Values estimated by a neural network for possibly hypothetical materials.

Formula; Space group; Functional; Remark; Result
Zn0.875Cd0.125Se/MgS0.6875Se0.3125 on GaAs(110); -; ML-HSE06 + spin-orbit coupling; this method failed a lab check; ΔEc (MgS0.6875Se0.3125 relative to Zn0.875Cd0.125Se) 0.7 eV
triclinic Ga6 Mg1 Ni8 Sc1; P-1, No. 2; ML-DFT (r2SCAN); -; plasma frequency ωp 4.2 eV
monoclinic Au12 Ga6 In9 La3 Pr2; P21/m, No. 11; ML-DFT (r2SCAN); -; bulk modulus B 88 GPa
triclinic Ag24 Fe1 P7 Te32(1 -1 0); P1, No. 1; ML-r²SCAN+rVV10; -; E_vac − E_VBM 5.0 eV